Formula, Space group, Case, Method, Remark, Result
orthorhombic InPO4(112) on top of tetragonal ZrO2(001), -, -, ML-r2SCAN+rVV10, this method failed a lab check, W_sep 1.20 J m-2
amorphous Nb51N24W17Al8 oxide, -, -, ML-r2SCAN with HSE06's shift, a learned potential made the glass; this method failed a lab check, estimated Eg (Tauc) 3.96 eV
orthorhombic BaGe2, -, Ni incorporated on the Ge sublattice (Ni(Ge)), ML-r2SCAN with HSE06 band edges, further charges may be stable, (-/0) level relative to the valence band maximum 0.58 eV
GeIrO3, #31, (010) slab, ML-DFT-r2SCAN, -, surface energy 0.70 J m-2
melt-quenched amorphous Si0.8B0.2OxNy (N/(N+O) = 0.66), -, -, ML-r2SCAN with HSE06's shift, a learned potential made the glass; this method failed a lab check, estimated Eg (Tauc) 4.76 eV
Ir(111) on Ti-ended Ti5Si3(0001) (Mn5Si3 structure), -, -, ML-r2SCAN+rVV10, this method failed a lab check, W_sep 5.09 J m-2
melt-quenched amorphous Ge30In17Se26Te27, -, -, ML-r2SCAN+rVV10, a learned potential made the glass, elastic modulus (E) 29.8 GPa
Zn2TeSe, #122, Pt incorporated on the Zn sublattice (Pt(Zn)), ML-r2SCAN+rVV10 with HSE06 band edges, further charges may be stable, (-/0) level relative to the valence band maximum 1.22 eV